# Surrogate-model predictions for possibly hypothetical materials (not simulated directly)

SrO(100) with an Y2GeO5(10-1) overlayer by ML-r2SCAN+rVV10 with HSE06 band edges -> valence band offset of Y2GeO5 with respect to SrO -1.42 eV
amorphous Al68Ta32 oxide by ML-r2SCAN with HSE06's shift (remark: a learned potential made the glass; this method failed a lab check) -> predicted E_g (Tauc) 4.98 eV
calcium hafnate (Pnma, orthorhombic), (011) facet, from the bulk band edges by ML-r2SCAN -> ionization energy 5.83 eV
Ga4C3 (R-3m, rhombohedral) by ML-TASK -> predicted energy band gap 1.26 eV
melt-quenched amorphous SiON (35.6 at.% Si, 50.9 at.% O and 13.5 at.% N) by an ML model of a learned potential -> density 2.44 g/cm3
CoSn (Pnma, orthorhombic), interchange of one Sn atom and one Co atom, charge: 0 by ML-r2SCAN -> swap energy ΔE_swap for two nearby atoms 2.37 eV
amorphous Si87Al13 oxynitride with 5% N by ML-r2SCAN with HSE06's shift (remark: a learned potential made the glass; this method failed a lab check) -> predicted E_g (Tauc) 6.82 eV
RhAsTe (P2_1/c, monoclinic), Te vacancy defect by ML-r2SCAN with HSE06 band edges (remark: further charges may be stable) -> donor level (0/+1) above E_v 0.33 eV
ordered Mg0.2Zn0.8Pt (P4/mmm, tetragonal) by ML-r2SCAN -> unscreened plasma frequency 6.92 eV
Na2Li2Ag6Mg2As4S13 (I222, orthorhombic) by ML-HSE06 -> predicted energy band gap 2.24 eV
Y2ZrGeO8 (P1, triclinic) by ML-r2SCAN -> bulk modulus K 157 GPa
CuZn(110)/1L PtS2 junction by ML-r2SCAN+rVV10 with HSE06 band edges (remark: this method failed a lab check) -> n-type Schottky barrier height 1.01 eV
TiTaP2 (P-3m1, trigonal) by ML-r2SCAN -> predicted energy band gap 0.00 eV
HfCrB2 (Pmc2_1, orthorhombic) by ML-r2SCAN -> G 201 GPa
MgGa4C2N3 (P63/mmc), (10-12) surface by an ML model of the study of adsorption in HSE06 (starting from r2SCAN's structures) -> chlorine adsorption energy calculated with the HSE06 hybrid functional -1.53 eV
ZnIn4Co16Sn (P6_3/mmc, hexagonal) by ML-r2SCAN -> E_f 0.11 eV per atom